# Predictions of a model fitted to DFT for possibly hypothetical materials

Task: estimate the ML-r2SCAN+rVV10 result for amorphous Ge38Ga13Sb12Te37 (remark: a learned potential made the glass).
Answer: density ρ 5.50 g/cm^3

Task: estimate the ML-r2SCAN+rVV10 result for S0.45Ge0.33In0.22 glass (remark: a learned potential made the glass).
Answer: density ρ 4.44 g/cm^3

Task: estimate the ML-r2SCAN+rVV10 result for In0.46Si0.19Ga0.18Sn0.17O1.68 glass (remark: a learned potential made the glass).
Answer: density ρ 5.71 g/cm^3

Q: What does ML-r2SCAN+rVV10 give for silicon lanthanum calcium oxynitride glass (La/(Si+La+Ca) = 0.31, Ca/(Si+La+Ca) = 0.12, N/(N+O) = 0.55) (remark: a learned potential made the glass)?
A: The density ρ is 4.27 g/cm^3.

Q: What does ML-r2SCAN+rVV10 give for germanium boron oxynitride glass (B/(Ge+B) = 0.35, N/(N+O) = 0.5) (remark: a learned potential made the glass)?
A: The density ρ is 3.72 g/cm^3.

Q: What does ML-r2SCAN+rVV10 give for amorphous Hf62S38 oxynitride with 43% N (remark: a learned potential made the glass)?
A: The density ρ is 7.50 g/cm^3.

Task: estimate the ML-r2SCAN+rVV10 result for Te0.49Sb0.34As0.17 glass (remark: a learned potential made the glass).
Answer: density ρ 5.77 g/cm^3

Task: estimate the ML-r2SCAN+rVV10 result for In0.68Ba0.21Sn0.11O1.45 glass (remark: a learned potential made the glass).
Answer: density ρ 6.42 g/cm^3

Q: What does ML-r2SCAN+rVV10 give for Hf0.92Te0.04Ge0.04Ox glass (remark: a learned potential made the glass)?
A: The density ρ is 9.12 g/cm^3.

Q: What does ML-r2SCAN meta-GGA give for glassy Ni0.56Zr0.42Ta0.02 (remark: a learned potential made the glass)?
A: The density ρ is 7.97 g/cm^3.

Task: estimate the ML-r2SCAN+rVV10 result for Mg0.44Al0.4Nb0.16O1.44 glass (remark: a learned potential made the glass).
Answer: density ρ 3.53 g/cm^3

Q: What does ML-r2SCAN+rVV10 give for amorphous Si64Nb36 oxide (remark: a learned potential made the glass)?
A: The density ρ is 2.92 g/cm^3.